crystal & theory & remark & effective work function (EWF) [eV] \\
\hline
crystalline Al3V on amorphous HfO2 with 2 O/nm² between them & ML-DFT-r2SCAN & a learned potential made the glass; this method failed a lab check & 3.65 \\
crystalline ZrC in contact with amorphous ZrO$_2$ & ML-DFT-r2SCAN & a learned potential made the glass; this method failed a lab check & 4.39 \\
crystalline Rh$_3$Nb in contact with amorphous ZrO$_2$ & ML-DFT-r2SCAN & a learned potential made the glass; this method failed a lab check & 4.34 \\
CoSr on amorphous HfO2 & ML-DFT-r2SCAN & a learned potential made the glass; this method failed a lab check & 3.26 \\
Ti$_3$Sn in contact with amorphous HfO$_2$ & ML-DFT-r2SCAN & a learned potential made the glass; this method failed a lab check & 3.61 \\
In3Mo on amorphous HfSiO4 & ML-DFT-r2SCAN & a learned potential made the glass; this method failed a lab check & 4.23 \\
AgPt in contact with amorphous HfO$_2$ & ML-DFT-r2SCAN & a learned potential made the glass; this method failed a lab check & 4.41 \\
BiRe in contact with amorphous ZrO$_2$ & ML-DFT-r2SCAN & a learned potential made the glass; this method failed a lab check & 4.29 \\
Re3Ir on amorphous HfO2 & ML-DFT-r2SCAN & a learned potential made the glass; this method failed a lab check & 4.26 \\
Tc$_3$Ni in contact with amorphous HfO$_2$ & ML-DFT-r2SCAN & a learned potential made the glass; this method failed a lab check & 4.17 \\
Au$_3$V in contact with amorphous SiO$_2$ & ML-DFT-r2SCAN & a learned potential made the glass; this method failed a lab check & 4.55 \\
Ir$_3$Zr in contact with amorphous SiO$_2$ & ML-DFT-r2SCAN & a learned potential made the glass; this method failed a lab check & 4.28 \\